Approximate values: calculated results with some random noise added.

The approximate r2SCAN+rVV10 with HSE06 band edges value of the n-type SBH for VH2 (110) [Fm-3m] on an AcBr3 (10-11) [P63/m] substrate (remark: this method failed a lab check: a barrier's change between two metals on one substrate) is 1.76 eV.
Turning to Co2MnSi (110) [Fm-3m] on a KNbO3 (010) [Amm2] substrate (remark: this method failed a lab check: a barrier's change between two metals on one substrate), the approximate r2SCAN+rVV10 with HSE06 band edges n-type SBH amounts to 0.0 eV.
In approximate r2SCAN+rVV10 with HSE06 band edges, the n-type SBH associated with Ni2Ge (001) [Pnma] on a Ba2ZrS4 (001) [I4/mmm] substrate (remark: this method failed a lab check: a barrier's change between two metals on one substrate) is -0.60 eV.
Going by approximate r2SCAN with HSE06 band edges, the n-type SBH for the interface between YSn3 and BeTe (001) (remark: this method failed its lab check) should be about 1.9 eV.
Note on the interface between CoAl and CdSe (0001) (remark: this method failed a lab check: a barrier's change between two contacts on one III–V crystal; this method failed a lab check: a barrier's change between two nitrides or other such compounds on Si or Ge): n-type SBH with approximate r2SCAN with HSE06 band edges is -0.3 eV.
Turning to the interface between ZrCu5 and Ge (100) (remark: this method failed its lab check), the approximate r2SCAN with HSE06 band edges n-type SBH amounts to 0.0 eV.
System: Ta on N-terminated diamond(001) (remark: this method failed its lab check); functional: approximate r2SCAN with HSE06 band edges; n-type SBH: 3.8 eV.
For Ta2AlC (0001) [P63/mmc] on a Si3Ge (112) [P-4m2] [diamond structure (110)] substrate (remark: this method failed a lab check: a barrier's change between two metals on one substrate), approximate r2SCAN+rVV10 with HSE06 band edges gives the n-type SBH as 0.2 eV.
Approximate r2SCAN+rVV10 with HSE06 band edges puts the n-type SBH for Pm-3m SrMg(100) on R-3m KLaO2(10-14) (remark: this method failed a lab check: a barrier's change between two metals on one substrate) at about 1.82 eV.
At the approximate r2SCAN with HSE06 band edges level, the n-type SBH for the interface between ZrZn2 and Si (100) (remark: this method failed its lab check) is 0.30 eV.
In approximate r2SCAN with HSE06 band edges, the n-type SBH associated with the interface between Ta2Co and GaAs (100) (remark: this method failed its lab check) is 1.0 eV.
This section concerns monolayer PdSe2 on Ru(10-10) (remark: the sheet didn't stay whole; this method failed a lab check: a barrier's change between two contacts, against spectra), whose n-type SBH in approximate r2SCAN+rVV10 with HSE06 band edges is about 1.50 eV.
System: amorphous La2O3 on InGaAs2 (remark: this method failed its lab check); functional: approximate r2SCAN with hybrid band edges, after melting in r2SCAN; conduction-edge offset (La2O3 relative to InGaAs2): about 2.67 eV.
According to approximate r2SCAN+rVV10 with HSE06 band edges, the n-type SBH for P63mc MoN(10-10) on I4/mmm Ba2ZrO4(001) (remark: this method failed a lab check: a barrier's change between two metals on one substrate) equals 0.8 eV.
Note on the interface between ScP and 3C-SiC (110) (remark: this method failed its lab check): n-type SBH with approximate r2SCAN with HSE06 band edges is about 0.79 eV.
System: Zr3Te (100) [I-4] on a Ga2AsP (100) [P-4m2] [zincblende (110)] substrate (remark: this method failed a lab check: a barrier's change between two metals on one substrate); functional: approximate r2SCAN+rVV10 with HSE06 band edges; n-type SBH: 0.56 eV.
The n-type SBH obtained with approximate r2SCAN with HSE06 band edges for the interface between HfRh and SiGe (100) (remark: this method failed its lab check) is about 0.6 eV.
